In place of calculations or measurements, all entries below give a machine-learned model's estimate of what the named method would yield. Some random noise has been added.

We report the ML-predicted HSE06 hybrid DFT pair dissociation energy (energy needed to split the neutral pair into isolated neutral defects) for Au at a site normally held by Te with one In atom in place of a host Te atom as its nearest neighbour in monolayer MoTe$_2$ as 1.20 eV.
Within ML-predicted HSE06 hybrid DFT, the pairing energy (neutral pair from neutral constituents, positive means attraction) for an O–Cu defect pair (O_Te–Cu_i) in zinc-blende cadmium(II) telluride comes to about 0.5 eV.
For a system consisting of Sb on Mo's site next to Sb on S's site in 2H-MoS2 (P63/mmc), the ML-predicted HSE06 hybrid DFT pair binding energy (neutral defects, positive means attraction) is 0.4 eV.
The ML-predicted HSE06 hybrid DFT binding energy E_b (neutral defects, isolated defects minus complex) for Hf on Ge's site next to interstitial Nb in alpha-quartz GeO2 (P3121) is 0.2 eV.
The ML-predicted HSE06 hybrid DFT data give the binding energy (neutral pair from neutral constituents, energy cost of separating the pair) for a defect pair of carbon substituting for nitrogen and manganese substituting for boron in c-boron nitride as 1.65 eV.
Checked the ML-predicted HSE06 hybrid DFT association energy (neutral pair from neutral constituents, energy cost of separating the pair) for phosphorus substituting for oxygen neighboring interstitial niobium (P_O–Nb_i) in alpha-quartz SiO2 (#154) and got 4.7 eV.
Note on the Re–vacancy complex (Re_{Sc}–Va_{Sc}) in cubic Sc2O3: E_bind (positive = bound) for neutral pair from neutral constituents with ML-predicted HSE06 hybrid DFT is about 2.7 eV.
With the ML-predicted HSE06 hybrid DFT functional, the complex binding energy (positive = bound) for neutral pair from neutral constituents for substitutional antimony on the gallium site paired with substitutional tellurium on the nitrogen site in GaN works out to -0.5 eV.
For reference, the ML-predicted HSE06 hybrid DFT pair binding energy (positive = bound) for neutral pair from neutral constituents for the Nb_i–P_Se center in zinc selenide (ZnSe) is about 3.0 eV.
